Surrogate-model predictions

[ML-predicted r²SCAN+rVV10] Nb5Se4(110) (I4/m) on an YZn(100) (Pm-3m) substrate: work of separation (WoS) = 2 J m-2
[ML-predicted r²SCAN+rVV10] LiCl(100) (Fm-3m) on a BaO(100) (Fm-3m) substrate: work of separation (WoS) = 0.4 J m-2
[ML-predicted r²SCAN+rVV10] CoSn2(101) (I4/mcm) on a RbLuSe2(10-14) (R-3m) substrate (remark: this method failed a lab check: work of separation): work of separation (WoS) = 0.4 J m-2
[ML-predicted r²SCAN+rVV10] TaIr3(100) (Pm-3m) on a ZnGeP2(100) (I-42d) substrate (remark: this method failed a lab check: work of separation): work of separation (WoS) = 3.6 J m-2
[ML-predicted r²SCAN+rVV10] TaGe2(10-11) (P6_222) on a LaRh(001) (Cmcm) substrate: work of separation (WoS) = 2.7 J m-2
[ML-predicted r²SCAN+rVV10] Pbcn Mo2C(111) on I4/m Ti5Se4(110): work of separation (WoS) = 2.5 J m-2
[ML-predicted r²SCAN+rVV10] ZnPdF6(0001) (R-3) on a Ba3P2O8(0001) (R-3m) substrate: work of separation (WoS) = 0.8 J m-2
[ML-predicted r²SCAN+rVV10] NbGa3(101) (I4/mmm) on an Ir3Ge7(110) (Im-3m) substrate: work of separation (WoS) = 2.7 J m-2
[ML-predicted r²SCAN+rVV10] PtSi(100) (Pnma) on a CoSi(100) (P2_13) substrate: work of separation (WoS) = 3 J m-2
[ML-predicted r²SCAN+rVV10] Hf2Ge(112) (I4/mcm) on an YB12(111) (Fm-3m) substrate: work of separation (WoS) = 4.9 J m-2
[ML-predicted r²SCAN+rVV10] NbAs2(20-1) (C2/m) on a PdGe(101) (Pnma) substrate: work of separation (WoS) = 1.9 J m-2
[ML-predicted r²SCAN+rVV10] Im-3m K(111) on P-3m1 HfS2(0001) (remark: this method failed a lab check: work of separation): work of separation (WoS) = 1 J m-2
[ML-predicted r²SCAN+rVV10] CaS(100) (Fm-3m) on a CdTe(100) (F-43m) substrate: work of separation (WoS) = 0.4 J m-2
[ML-predicted r²SCAN+rVV10] YPO4(100) (I4_1/amd) on a SrZnO2(001) (Pnma) substrate: work of separation (WoS) = 2 J m-2
[ML-predicted r²SCAN+rVV10] LaLuO3(001) (Pnma) on a Pb2OClF(010) (Cmme) substrate: work of separation (WoS) = 0.7 J m-2
[ML-predicted r²SCAN+rVV10] ZrTe(10-10) (P-6m2) on a BaCO3(101) (Pnma) substrate (remark: this method failed a lab check: work of separation): work of separation (WoS) = 0.3 J m-2
[ML-predicted r²SCAN+rVV10] NbSb2(10-1) (C2/m) on a Cu3Al(100) (Pmmn) substrate: work of separation (WoS) = 1.5 J m-2
[ML-predicted r²SCAN+rVV10] TaC(100) (Fm-3m) on a CoGe2(110) (Cmce) substrate: work of separation (WoS) = 2.4 J m-2
[ML-predicted r²SCAN+rVV10] NaBiO3(0001) (R-3) on a BiGaO3(010) (Pcca) substrate: work of separation (WoS) = 0.6 J m-2
[ML-predicted r²SCAN+rVV10] I4/mmm In(101) on P21/c MoO2(010): work of separation (WoS) = 0.9 J m-2
[ML-predicted r²SCAN+rVV10] Ni(111) in contact with molybdenum disilicide-type WSi2(101) (remark: this method has passed no lab check, and failed one on pairs that react): interfacial cleavage energy = 4.5 J m-2
[ML-predicted r²SCAN+rVV10] Sc5Si3(0001) (P6_3/mcm) on a CaAg(010) (Cmcm) substrate: work of separation (WoS) = 1.6 J m-2
[ML-predicted r²SCAN+rVV10] LaCd(100) (Pm-3m) on a SrSnO3(010) (Pnma) substrate (remark: this method failed a lab check: work of separation): work of separation (WoS) = 3.9 J m-2
[ML-predicted r²SCAN+rVV10] Ir2P(100) (Fm-3m) on a CaSnO3(0001) (R-3) substrate (remark: this method failed a lab check: work of separation): work of separation (WoS) = 1.2 J m-2